# Properties predicted by machine learning for known or invented materials (not first-principles results)

Crystal; Space group; Case; Method; Remark; Result
bilayer of InSiS₃; -; -; ML-r2SCAN+rVV10; this method failed a lab check; W_sep 0.242 J m⁻²
Ca₃Gd₂O; Pbam; -; ML-DFT-r2SCAN; -; predicted band gap Eg 0.00 eV
InAlP₂; I4̄2d; Pᵢ defect; ML-r2SCAN with HSE06 band edges; further charges may be stable; trap level Et − Ev (0/+1) 1.12 eV
C₁₄F₁₀Mg₄O₂; P2₁/m; -; ML-r2SCAN+rVV10; -; effective mass (holes) 4.2 m0
a-La₂O₃-ZrO₂ (molar ratio 68.1:31.9); -; -; ML-DFT-r2SCAN; a learned potential made the glass; ε(0) 26.4
Cs2NaMnF6; P1; -; ML-r2SCAN+U and HSE06; -; ε(0) 6.8
AgBiCl₄; C2/c; -; ML-DFT-HSE06; -; predicted band gap Eg 3.94 eV
Zn₄MnSe₅; R3m; -; ML-DFT-HSE06; -; ε_inf 5.95
LiMg₂Ni₃; P6₃/mmc; -; ML-DFT-r2SCAN; -; predicted band gap Eg 0.00 eV
bilayer of Ba₂CuO₂Br₂; -; -; ML-r2SCAN+rVV10; this method failed a lab check; W_sep 0.301 J m⁻²
ZnSc4As4S; R3m; N on S's site, in the growth that favours it most; ML-r2SCAN with HSE06 band edges; further charges may be stable; formation energy (EF = Eg/2) 0.99 eV
a-Nb₂O₅–TiO₂–Ta₂O₅ (34.4 mol% Nb₂O₅, 47.3 mol% TiO₂, 18.3 mol% Ta₂O₅); -; -; ML-r2SCAN+rVV10; a learned potential made the glass; mass density 5.05 g/cm^3
Ca3Fe2O5; Immm; -; ML-DFT-r2SCAN; without LO-TO splitting; maximum zone-center phonon frequency (no LO-TO splitting) 577 cm-1
a-Nb₂O₅–MgO–SiO₂–HfO₂ (47.1 mol% Nb₂O₅, 23.5 mol% MgO, 16.2 mol% SiO₂, 13.2 mol% HfO₂); -; -; ML-r2SCAN+rVV10; a learned potential made the glass; mass density 4.52 g/cm^3
Sc2PdAl5; Pm; -; ML-DFT-r2SCAN; -; plasma frequency 3.64 eV
ScNiGa; Pnma; (001) surface; ML-DFT-r2SCAN; -; work function Φ 3.35 eV
AlIr–SiO₂ interface; -; -; ML-DFT-r2SCAN; "a learned potential made the glass; this method failed a lab check"; effective workfunction Φ_eff 4.14 eV
ZnMnHfO₄ (1 1 0) surface; Cmcm; from the bulk band edges; ML-r2SCAN+U; -; ionization potential 4.78 eV
MgIn2GeN4; I-4; -; ML-HSE06 with spin-orbit coupling where it matters, averaged at 300 K, over all directions; -; HSE06 mean hole effective mass mh* 1.21 m0
a-Te₆₉As₁₈S₁₃; -; -; ML-r2SCAN+rVV10; a learned potential made the glass; mass density 5.25 g/cm^3
Na₂LiBiCl₆; R3; -; ML-DFT-HSE06; -; predicted band gap Eg 4.99 eV
rhombohedral RbLaO₂(0001)/hexagonal BeO(101̄0) heterojunction; -; -; ML-r2SCAN+rVV10 with HSE06 band edges; -; valence band offset (RbLaO₂ relative to BeO) 5.88 eV
CaHgSe₂; R3̄m; at 300 kelvin; ML-DFT-r2SCAN; -; isotopically pure lattice thermal conductivity 3.19 W/mK
film of hexagonal LiO(112̄0) on rhombohedral Sb₂Te₂Se(0001); -; -; ML-r2SCAN+rVV10; this method failed a lab check; ideal work of separation 0.34 J m⁻²